Provenance: each value below was estimated by a machine-learned model emulating the named method, and none was calculated or measured. Some random noise has been added.

When the complex formed by a Si monovacancy and a substitutional In impurity at the Zr site in zirconium(IV) silicate (I4$_{1}$/amd) is treated with ML-HSE06, the binding energy (positive if they attract) (between neutral defects) is 0.02 eV.
What does ML-HSE06 give for the pair binding energy for neutral pair from neutral constituents (positive = bound) of a pair made of phosphorus on the oxygen site and nitrogen on the oxygen site (PO–NO) in C-type Sc₂O₃? 1.0 eV.
The ML-HSE06 binding energy (energy released on pairing) for neutral pair from neutral constituents for substitutional Si on the O site adjacent to substitutional Ti on the Zn site in wurtzite ZnO (#186) is 1.26 eV.
In this work, the Eb (> 0 is attractive) for neutral pair from neutral constituents for Se on As's site next to interstitial B in zinc-blende AlAs (F-43m) at the ML-HSE06 level is 0.7 eV.
With ML-HSE06, the association energy (energy cost of separating the pair) for neutral defects for the chlorine–selenium complex (Cl_O–Se_O) in rutile GeO₂ is -0.3 eV.
Method: ML-HSE06; property: pair binding energy; structure: one Zr atom in place of a host W atom and a single Ta adatom in adjacent positions in the 1L WSe₂ lattice (remark: all defects neutral); value: 1.7 eV.
For a system consisting of the Te–Sr complex (Te_Se–Sr_Zn) in ZnSe, the ML-HSE06 E_b (positive if bound) for neutral pair from neutral constituents is 0.2 eV.
